A fitted model's guesses for materials that may not exist (not first-principles results).

| Compound | Space group | System | Method | Remark | Result |
|---|---|---|---|---|---|
| hexagonal Ca4CrN3 | P-6m2 | (10-11) face | ML-r²SCAN | - | surface energy σ 0.77 J/m2 |
| Li6Gd(BO3)3 | P21/c | - | ML-r²SCAN | - | estimated band gap 4.83 eV |
| rhombohedral Br4ClLiMgNa2 | R3m | - | ML-HSE06+D3 | - | estimated band gap 5.37 eV |
| β-AlxIn1−xGaO3 (x = 0.5)/β-Ga2O3 heterostructure (substrate: β-Al0.5Ga1.5O3(010)) | - | - | an ML model of a dielectric-dependent hybrid + spin-orbit coupling | this method failed a lab check | valence band lineup (β-Al0.5In0.5GaO3 measured from β-Ga2O3) 0.27 eV |
| Bi16Mg7OsO48 | Fmmm | (010) surface | ML-r²SCAN | - | surface energy σ 0.81 J/m2 |
| TiN(001) bonded to Ta-terminated TaB2(0001) | - | - | ML-r2SCAN+rVV10 | this method failed a lab check | separation work 3.08 J/m2 |
| tetragonal Cd6Mo9Os3Pt10 | P4/mmm | - | ML-r2SCAN, from the Fermi surface | - | mean intraband plasma frequency 3.86 eV |
| Sr3TaPd2O7 | I4/mmm | - | ML-r²SCAN | - | estimated band gap 0.00 eV |
| Fm-3m Co(110) on F-43m AlP(110) | - | - | ML-r2SCAN+rVV10 with HSE06 band edges | this method failed a lab check | n-type barrier height 0.73 eV |
| Cs3La2Cl6F3 | P-3m1 | (01-11) surface | ML-r²SCAN | - | valence band maximum below the vacuum level 6.91 eV |
| TiNb2As2Te2 | P-3m1 | - | ML-r2SCAN+rVV10 | - | modulus of rigidity 37.5 GPa |
| triclinic C10H26O6P2Sn | P-1 | - | ML-r2SCAN+rVV10 | - | effective mass of electrons 2.22 m0 |